Surrogate-model predictions

When Pd(111) on PtSi(210) (MnP structure) is calculated with ML-r2SCAN+rVV10 (remark: this method has passed no lab check, and failed one on pairs that react), the ideal work of separation (W_sep) is 3.49 J/m². When MgB2 (10-11) on top of LiF (100) is calculated with ML-r2SCAN+rVV10 (remark: this method failed a lab check: work of separation), the separation work is 0.57 J/m². We ran ML-r2SCAN+rVV10 on Mo (100) on top of CuPN2 (110) (remark: this method failed a lab check: work of separation) and found that its separation work is 3.9 J/m². We ran ML-r2SCAN+rVV10 on LaZn5 (0001) on top of ZrIr3 (111) and found that its separation work is 4 J/m². We ran ML-r2SCAN+rVV10 on AgAuF4 (101) on top of tetragonal GeO2 (110) and found that its separation work is 0.85 J/m². We ran ML-r2SCAN+rVV10 on P4/mmm FePt(101) on Fddd RuGa2(111) (remark: this method failed a lab check: work of separation) and found that its separation work is 2.92 J/m². We ran ML-r2SCAN+rVV10 on LaCd (100) on top of TaP (001) and found that its separation work is 2.94 J/m². When Pm-3m NdHg(111) on Fddd TiSi2(001) is calculated with ML-r2SCAN+rVV10, the separation work is 2.32 J/m². We ran ML-r2SCAN+rVV10 on Fe(110) on TaSi2(10−11) (C40 structure) (remark: this method has passed no lab check, and failed one on pairs that react) and found that its ideal work of separation (W_sep) is 4.11 J/m². When ThN (100) on top of MgS (100) is calculated with ML-r2SCAN+rVV10 (remark: this method failed a lab check: work of separation), the separation work is 1.66 J/m². We ran ML-r2SCAN+rVV10 on P-3m1 NiTe2(0001) on I-42d AgInTe2(001) (remark: this method failed a lab check: work of separation) and found that its separation work is 0.25 J/m². We ran ML-r2SCAN+rVV10 on TiRe (110) on top of Ti3InN (100) and found that its separation work is 4.24 J/m². When VN (100) on top of trigonal La2O3 (0001) is calculated with ML-r2SCAN+rVV10 (remark: this method failed a lab check: work of separation), the separation work is 0.92 J/m². We ran ML-r2SCAN+rVV10 on TmAu (111) on top of rhombohedral GeTe (11-20) (remark: this method failed a lab check: work of separation) and found that its separation work is 2.09 J/m². We ran ML-r2SCAN+rVV10 on HfPdSn (100) on top of cubic CdSe (100) and found that its separation work is 1.93 J/m². We ran ML-r2SCAN+rVV10 on Co2B (211) on top of Pt (110) and found that its separation work is 4.43 J/m². When LaN (100) on top of LiCl (100) is calculated with ML-r2SCAN+rVV10, the separation work is 0.75 J/m². We ran ML-r2SCAN+rVV10 on TaSi2 (0001) on top of rhombohedral Al2O3 (0001) (remark: this method failed a lab check: work of separation) and found that its separation work is 1.71 J/m². We ran ML-r2SCAN+rVV10 on FeB (001) on top of Li2Se (110) (remark: this method failed a lab check: work of separation) and found that its separation work is 0.9 J/m². When HoMg (110) on top of Tm2O3 (110) is calculated with ML-r2SCAN+rVV10 (remark: this method failed a lab check: work of separation), the separation work is 2.66 J/m². When LiTl (100) on top of TiB2 (10-12) is calculated with ML-r2SCAN+rVV10, the separation work is 2.21 J/m². We ran ML-r2SCAN+rVV10 on tetragonal MoO2 (001) on top of Rh (111) and found that its separation work is 2.42 J/m². We ran ML-r2SCAN+rVV10 on ZnP2 (001) on top of ZnO (10-10) and found that its separation work is 1.4 J/m². We ran ML-r2SCAN+rVV10 on C2/m Nb6C5(11-1) on Pmn21 WTe2(001) and found that its separation work is 1.35 J/m².